an ML model of a dielectric-dependent hybrid + spin-orbit coupling gives the PbTiO3–SrZrxHf1−xO3 (x = 0.5) heterointerface on a (001) YInO3 substrate (remark: this method failed a lab check) a hole barrier from the first layer into the second of 1.55 eV. an ML model of a dielectric-dependent hybrid + spin-orbit coupling gives the SrHfxSn1−xO3 (x = 0.5)–BaZrO3 heterointerface on a (001) PbHfO3 substrate (remark: this method failed a lab check) a hole barrier from the first layer into the second of -0.26 eV.